Estimated by a model fitted to DFT

According to surrogate HSE06, the B_Ge substitutional defect with a single Li interstitial as its nearest neighbour in SiGe, ordered as zinc blende (the real alloy is random) has a stabilization energy of the pair in B_Ge(-1) + Li_i(+1) → B_Ge–Li_i(0) of 0.3 eV.

According to ML-predicted HSE06, zinc on a lattice site adjacent to vanadium at an interstitial site in Si (elemental silicon) has an Eb (isolated defects minus complex) for Zn_Si^{-} + vanadium_i^{+} ⇌ (Zn_Si-vanadium_i)^{0} of 1.96 eV.

At the ML-HSE06 level, Cr_i^+2 in ZrO2 (monoclinic) shows a migration barrier of 2.55 eV.

According to ML-HSE06, the Hf_Ge-V_Ge pair in the +1 charge state in Ge (Fd-3m) (diamond-cubic) has a migration barrier of 1.76 eV.

At the ML-r2SCAN level, Pt interstitial carrying total charge 0 in zircon, ZrSiO4 shows a migration barrier of 0.61 eV.

At the ML-predicted HSE06 level, Sr on Zn's site next to interstitial Co in zinc-blende ZnSe shows an association energy for Sr_Zn(0) + Co_i(+2) → Sr_Zn–Co_i(+2) of 0.12 eV.

At the ML-HSE06 level, N substituting for O paired with a Be_i interstitial in θ-Al2O3 (remark: shallow levels aren't counted) shows a +2/+1 transition level relative to the CBM (downward) of 6.11 eV.

At the estimated HSE06 level, a nearest-neighbor pair of interstitial nitrogen and a potassium interstitial in monoclinic HfO2 (remark: shallow levels aren't counted) shows a E(+3/+2) − E_VBM of 1.79 eV.